formula, method, Schottky barrier height for electrons [eV]
TiAl(101) on LaInO3(010) (orthorhombic perovskite structure), ML-r²SCAN+rVV10 with HSE06 band edges, 0.98